Properties predicted by machine learning (not first-principles results)

With ML-r2SCAN+rVV10, we obtain for a (110)-oriented Fr4NaVWO4F8 surface (Pmm2, orthorhombic) a surface energy γ of 0.3 J/m². Calculations on a (010)-oriented ScAlN2 surface (Pna21, orthorhombic) with ML-r2SCAN yield a surface energy γ of 1.9 J/m². Calculations on a (001)-oriented ZnRh surface (Pnma, orthorhombic) with ML-r2SCAN yield a surface energy γ of 1.6 J/m². Calculations on the (0001) surface of CaPd2Ge (P63/mmc) with ML-r2SCAN yield a surface energy γ of 0.9 J/m².